Machine-learning estimates, not calculations

Compound & Symmetry & System & Theory & Remark & Result \\
\hline
monoclinic Ga2O3 & - & C on O's site next to K on Ga's site & ML-estimated HSE06 & - & energy released by the reaction C_O(+4) + K_Ga(-1) → C_O–K_Ga(+3) 3.88 eV \\
α-quartz SiO2 & - & Si vacancy next to an extra, interstitial F atom & estimated HSE06 & shallow levels aren't counted & -3/-5 level relative to the VBM 6.27 eV \\
wurtzite AlN & P63mc & substitutional Si on the N sublattice beside Li substituting for Al & ML-predicted HSE06 & - & binding energy for Li_Al(-2) + Si_N(0) → Li_Al–Si_N(-2) 0.77 eV \\
rutile GeO2 & - & diffusing Nb interstitials with charge +4 & ML-estimated r2SCAN & - & kinetic barrier to long-range diffusion 1.18 eV \\
2H-WS2 & - & In_W-Ta_W pair & ML-HSE06 & shallow levels aren't counted & thermodynamic -2/-3 level above the valence band 0.97 eV \\
rutile SnO2 & P42/mnm & Cl-on-O substitution adjacent to the Ga_Sn substitutional defect & estimated HSE06 & - & binding energy of the complex formed via Cl_O(+1) + Ga_Sn(-1) → Cl_O–Ga_Sn(0) 1.12 eV \\
hafnon, HfSiO4 & - & Mo-on-Hf substitution immediately neighbouring La occupying one Hf site & ML-predicted HSE06 & shallow levels aren't counted & E_C − ε(-1/-2) 1.92 eV \\
hexagonal La2O3 & - & Sb substituting for La next to substitutional Ca on the La site & ML-HSE06 & - & energy released by the reaction Ca_La(-1) + Sb_La(0) → Ca_La–Sb_La(-1) 0.18 eV \\
wurtzite ZnO & - & nearest-neighbour pair of one Sc atom in place of a host Zn atom and the Zn interstitial & ML-predicted HSE06 & - & binding energy with pair and constituents neutral -0.26 eV \\
rutile TiO$_{2}$ & - & chromium in an interstitial position neighboring vanadium in an interstitial position & estimated HSE06 & - & binding energy (positive if they attract) (Cr_i(+1) + vanadium_i(+1) → Cr_i–vanadium_i(+2)) 0.5 eV \\
monoclinic ZrO2 & - & Sr-on-Zr substitution directly beside substitutional Ga on the O site & surrogate HSE06 & - & binding energy (positive if they attract) (Ga_O(+5) + Sr_Zr(-2) → Ga_O–Sr_Zr(+3)) 2.67 eV \\
bulk 2H-WSe2 & - & nearest-neighbour configuration of B substituting for W and Ga on the Se sublattice & ML-estimated HSE06 & shallow levels aren't counted & -1/-2 level, VBM-referenced 0.91 eV \\
wurtzite BeO & - & Cr atom at an interstitial site beside Ca in place of one Be atom & estimated HSE06 & shallow levels aren't counted & +3/+2 thermodynamic level (from VBM) 1.77 eV \\
InGaZnO4 & P2/m & nearest-neighbor pair of Y at an In site and I at an O site, an ordered alloy & estimated HSE06 & - & binding energy in the neutral charge state 0.13 eV \\
CaF2 & - & In interstitial, q = +1, fluorite-type & surrogate HSE06 & - & hopping barrier for long-range diffusion 1.22 eV \\
tetragonal SrTiO3 & - & Mn_Ti substitutional defect immediately neighbouring a vacant Ti site & ML-estimated HSE06 & - & complex binding energy for total charge +2 0.24 eV \\